compound & symmetry & system & functional & energy of formation [eV] \\
\hline
melilite-type Ba₂ZnGe₂O₇ & - & neutral Zn vacancy (V_Zn), Zn-rich & ML-r2SCAN & 7.08 \\
rhombohedral TaTe₂ (tantalum ditelluride) & R3m & neutral Te vacancy (V_Te), Te-rich & ML-r2SCAN+rVV10 & 2.60 \\
monoclinic KRb₇Ga₃₂Ge₈ & P2 & neutral Rb vacancy (V_Rb), Rb-rich & ML-r2SCAN & 1.36 \\
tetragonal Rb₂Cd₆In₃Au₃Se₁₃ & I4̄2m & neutral Se vacancy (V_Se), Se-rich & ML-r2SCAN+rVV10 & 1.73 \\
MoP & P-6m2 & neutral P vacancy, P-rich & ML-r2SCAN & 3.42 \\
trigonal CdW₃₂Al₃N₃₆ & P3m1 & neutral N vacancy (V_N), N-rich & ML-r2SCAN & 0.32 \\
Hf2Pd & I4/mcm & neutral Pd vacancy, Pd-rich & ML-r2SCAN & 2.66 \\
monoclinic K₂PbO₂ (potassium plumbite) & C2/c & neutral O vacancy (V_O), O-rich & ML-HSE06 & 3.58 \\
LiTcO4 & I41/a & neutral O vacancy, O-rich & ML-r2SCAN+rVV10 & 2.99 \\
tetragonal Cu₂Ag₈Pd₈Au₂SO & I4/mmm & neutral Au vacancy (V_Au), Au-rich & ML-r2SCAN+rVV10 & 1.12 \\
hexagonal MgBi₃ & P6₃/mmc & neutral Bi vacancy (V_Bi), Bi-rich & ML-r2SCAN & 0.22 \\
Sc & P63/mmc & neutral Sc vacancy, Sc-rich & ML-r2SCAN & 2.07 \\
Ta3Ru8Si5 & I4/mmm & neutral Ta vacancy, Ta-rich & ML-r2SCAN & 1.63 \\
Sm2Ga2Se & Amm2 & neutral Ga vacancy, Ga-rich & ML-r2SCAN & 1.85 \\
trigonal Y₂Mo₉Pt₃Se₁₆ & P3m1 & neutral Se vacancy (V_Se), Se-rich & ML-r2SCAN & 2.72 \\
WPt2Zn & I4/mmm & neutral W vacancy, W-rich & ML-r2SCAN & 0.38 \\